ML estimates for real and hypothetical materials (not simulated directly)

compound & symmetry & method & shear modulus [GPa] \\
\hline
Hf$_{4}$RhAg & Cmmm & ML-r2SCAN+rVV10 & 63 \\
CaNiF4 & I4/mcm & ML-r2SCAN+U+rVV10 & 41.5 \\
Ag$_{2}$AlTe$_{3}$ & Cc & ML-r2SCAN meta-GGA & 8.9 \\
Cr$_{7}$ReMoAsN & Imm2 & ML-DFT (PBEsol) & 132 \\
Ba$_{8}$V$_{3}$Te$_{2}$N$_{4}$ & Aem2 & ML-DFT-LDA & 17.6 \\
CoZn$_{2}$In & Cmmm & ML-r2SCAN meta-GGA & 46.4 \\
Ni$_{27}$AlSi$_{26}$ & Pm-3m & ML-r2SCAN meta-GGA & 29.4 \\
Ce5Co19P12 & P-62m & ML-r2SCAN meta-GGA & 105 \\